# Surrogate-model predictions for real and hypothetical materials (not calculations)

| Formula | Space group | Functional | Bulk elastic modulus [GPa] |
|---|---|---|---|
| Tm4Bi3Te | Cmmm | ML-r2SCAN+rVV10 | 66 |